crystalline Re3W on amorphous HfSiO4; ML-DFT (r2SCAN) (remark: a learned potential made the glass); unrelaxed work of separation: 1.52 J/m²
crystalline Tc3Ta on amorphous Al2O3; ML-DFT (r2SCAN) (remark: a learned potential made the glass); unrelaxed work of separation: 2.53 J/m²
RuPd on amorphous Al2O3; ML-DFT (r2SCAN) (remark: a learned potential made the glass); unrelaxed work of separation: 1.08 J/m²
crystalline AgNi on amorphous Al2O3; ML-DFT (r2SCAN) (remark: a learned potential made the glass); unrelaxed work of separation: 0.86 J/m²
In3Ta on amorphous HfO2, with 2 interfacial O atoms per nm²; ML-DFT (r2SCAN) (remark: a learned potential made the glass); unrelaxed work of separation: 1.55 J/m²
crystalline Al3Ta on amorphous Al2O3; ML-DFT (r2SCAN) (remark: a learned potential made the glass); unrelaxed work of separation: 1.81 J/m²
Ni3Ti on amorphous SiO2; ML-DFT (r2SCAN) (remark: a learned potential made the glass); unrelaxed work of separation: 1.20 J/m²
MoPb on amorphous HfO2; ML-DFT (r2SCAN) (remark: a learned potential made the glass); unrelaxed work of separation: 0.31 J/m²
Hf3Ga on amorphous HfO2; ML-DFT (r2SCAN) (remark: a learned potential made the glass); unrelaxed work of separation: 3.44 J/m²
crystalline PtTc on amorphous HfO2 with 7 O/nm² between them; ML-DFT (r2SCAN) (remark: a learned potential made the glass); unrelaxed work of separation: 2.35 J/m²
MoPd on amorphous ZrO2; ML-DFT (r2SCAN) (remark: a learned potential made the glass); unrelaxed work of separation: 1.84 J/m²
Tc3Pt on amorphous HfO2, with 2 interfacial O atoms per nm²; ML-DFT (r2SCAN) (remark: a learned potential made the glass); unrelaxed work of separation: 2.56 J/m²